Surrogate-model predictions for materials that may not exist

When Ca5P6TeO24 (space group R3) is calculated with ML-r2SCAN+U, the elastic anisotropy (universal index) is 0.43.
We ran ML-DFT-r2SCAN on Mg4In2Ga5 (space group P2/m) and found that its elastic anisotropy (universal index) is 0.38.
When CaIrRhO6 (space group P-31c) is calculated with ML-DFT-r2SCAN, the elastic anisotropy (universal index) is 1.07.
We ran ML-DFT-r2SCAN on Co3Al5Si (space group C2/c, No. 15) and found that its elastic anisotropy (universal index) is 0.31.
We ran ML-DFT-r2SCAN on Mn3P2S2 (space group P-1, No. 2) and found that its elastic anisotropy (universal index) is 0.79.
We ran ML-DFT-r2SCAN on Ti7Pt3C3 (space group P63/mmc, No. 194) and found that its elastic anisotropy (universal index) is 0.260.
We ran ML-DFT-r2SCAN on HfCu2Si2 (space group I4/mmm, No. 139) and found that its elastic anisotropy (universal index) is 0.227.
When Mg2Ru2GeHf (space group P4mm, No. 99) is calculated with ML-DFT-r2SCAN, the elastic anisotropy (universal index) is 0.57.
When YScGaGe (space group Amm2, No. 38) is calculated with ML-DFT-r2SCAN, the elastic anisotropy (universal index) is 0.33.
We ran ML-r2SCAN+rVV10 on TiTeS (space group P213, No. 198) and found that its elastic anisotropy (universal index) is 0.216.
When Li24H21Cl2CuO3 (space group P1, No. 1) is calculated with ML-r2SCAN+rVV10, the elastic anisotropy (universal index) is 0.37.
When Ca3Au2In4 (space group C2/m, No. 12) is calculated with ML-DFT-r2SCAN, the elastic anisotropy (universal index) is 0.55.
When Ti12AlGaP4 (space group C2/m, No. 12) is calculated with ML-DFT-r2SCAN, the elastic anisotropy (universal index) is 0.61.
When Dy2ZrNi12As9 (space group P-6, No. 174) is calculated with ML-DFT-r2SCAN, the elastic anisotropy (universal index) is 0.071.
When CaLaCo12 (space group Fm-3m, No. 225) is calculated with ML-DFT-r2SCAN, the elastic anisotropy (universal index) is 0.80.
When SrCuGa (space group Imm2, No. 44) is calculated with ML-DFT-r2SCAN, the elastic anisotropy (universal index) is 0.74.
We ran ML-DFT-r2SCAN on Ti4Cu3AgF24 (space group P-1, No. 2) and found that its elastic anisotropy (universal index) is 2.09.
When ScZn3N3 (space group P63/mmc, No. 194) is calculated with ML-DFT-r2SCAN, the elastic anisotropy (universal index) is 0.122.
When V3Zn2Ga2Ag (space group P2, No. 3) is calculated with ML-DFT-r2SCAN, the elastic anisotropy (universal index) is 0.68.
We ran ML-DFT-r2SCAN on MgPtCu2 (space group I-4m2, No. 119) and found that its elastic anisotropy (universal index) is 1.20.
We ran ML-DFT-r2SCAN on Mo3IrZn (space group Cmmm) and found that its elastic anisotropy (universal index) is 0.36.
We ran ML-r2SCAN+rVV10 on NdTe2 (neodymium ditelluride) (space group P21/c, No. 14) and found that its elastic anisotropy (universal index) is 0.45.
We ran ML-r2SCAN+U on BaAu4O12 (space group Im-3m, No. 229) and found that its elastic anisotropy (universal index) is 0.79.
When Ge16H16O14U (space group P-1, No. 2) is calculated with ML-r2SCAN+rVV10, the elastic anisotropy (universal index) is 2.74.